Machine-learning estimates, not calculations

| Compound | Symmetry | Case | Functional | Remark | Result |
|---|---|---|---|---|---|
| α-quartz silicon dioxide | - | pair made of Ca replacing Si and a Li interstitial | estimated HSE | shallow levels aren't counted | (+1/0) defect level above the top of the valence band 1.46 eV |
| m-hafnia | - | pair made of Ag replacing Hf and Si replacing Hf | surrogate HSE | shallow levels aren't counted | (−3/−4) defect level above the top of the valence band 5.42 eV |
| HfZrO4 | Pc | Mg on Zr's site next to Si on Hf's site, an ordered alloy | ML-predicted HSE | shallow levels aren't counted | (+1/0) defect level above the top of the valence band 0.87 eV |
| 4H-silicon carbide | P6_3mc | pair made of O replacing C and a Fe interstitial | estimated HSE | shallow levels aren't counted | (+2/+1) defect level above the top of the valence band 1.58 eV |
| gallium(III) arsenide (GaAs) | - | pair made of the Ga vacancy and a Mn interstitial | ML-predicted HSE | shallow levels aren't counted | (+1/0) defect level above the top of the valence band 0.13 eV |
| diamond (carbon) | - | pair made of a substitutional Lu atom and a substitutional N atom | ML-HSE | shallow levels aren't counted | (+2/+1) defect level above the top of the valence band 0.25 eV |
| cubic scandia | - | pair made of Ta replacing Sc and Zr replacing Sc | ML-estimated HSE | shallow levels aren't counted | (+3/+2) defect level above the top of the valence band 4.3 eV |
| zinc-blende SiGe | - | pair made of I replacing Si and the Si vacancy, ordered alloy structure | estimated HSE | shallow levels aren't counted | (+2/+1) defect level above the top of the valence band 0.13 eV |
| anatase titania | I4_1/amd | pair made of Na replacing Ti and Zn replacing Ti | estimated HSE | shallow levels aren't counted | (−2/−3) defect level above the top of the valence band 1.44 eV |
| wurtzite GaN | P63mc | As on N's site next to interstitial Mn | surrogate HSE | shallow levels aren't counted | (+1/0) defect level above the top of the valence band 2.44 eV |
| beta-silicon nitride | - | pair made of Mg replacing Si and Te replacing N | surrogate HSE | shallow levels aren't counted | (+1/0) defect level above the top of the valence band 1.59 eV |
| cubic yttria | - | pair made of Ca replacing Y and Mg replacing Y | ML-HSE | shallow levels aren't counted | (+1/0) defect level above the top of the valence band 0.66 eV |
| alpha-calcium fluoride | - | pair made of Cd replacing Ca and a N interstitial | estimated HSE | shallow levels aren't counted | (+1/0) defect level above the top of the valence band 3.7 eV |
| zircon (ZrSiO4) | - | pair made of B replacing Si and the Si vacancy | ML-estimated HSE | shallow levels aren't counted | (−2/−4) defect level above the top of the valence band 3.26 eV |
| alpha-quartz GeO2 | P3121 | Ag on Ge's site next to P on Ge's site | ML-predicted HSE | shallow levels aren't counted | (+2/+1) defect level above the top of the valence band 0.27 eV |
| bixbyite indium(III) oxide | Ia-3 | pair made of Fe replacing In and Ga replacing In | ML-HSE | shallow levels aren't counted | (+1/0) defect level above the top of the valence band 0.6 eV |
| gallium antimonide (GaSb) | - | pair made of a Mn interstitial and an O interstitial | estimated HSE | shallow levels aren't counted | (+2/+1) defect level above the top of the valence band 0.02 eV |
| InGaZnO4 | P2/m | Li on In's site next to interstitial Fe, an ordered alloy | ML-estimated HSE | shallow levels aren't counted | (+2/+1) defect level above the top of the valence band 0.89 eV |
| silicon (Si) | - | pair made of a substitutional Ag atom and a Cr interstitial | ML-predicted HSE | shallow levels aren't counted | (+1/0) defect level above the top of the valence band 0.41 eV |
| zinc-blende InP | F-43m | Ga on P's site next to Ta on In's site | ML-HSE | shallow levels aren't counted | (+1/0) defect level above the top of the valence band 0.51 eV |
| magnesia (MgO) | - | pair made of a Cl interstitial and a N interstitial | ML-estimated HSE | shallow levels aren't counted | (−1/−2) defect level above the top of the valence band 4.82 eV |
| wurtzite AlN | P63mc | W on Al's site next to a vacancy of Al | estimated HSE | shallow levels aren't counted | (0/−1) defect level above the top of the valence band 2.97 eV |
| α-aluminum oxide | R-3c | pair made of Hf replacing Al and Sn replacing Al | ML-estimated HSE | shallow levels aren't counted | (+2/0) defect level above the top of the valence band 4.84 eV |
| zinc(II) oxide (ZnO) | - | pair made of Fe replacing Zn and the O vacancy | surrogate HSE | shallow levels aren't counted | (+2/0) defect level above the top of the valence band 1.71 eV |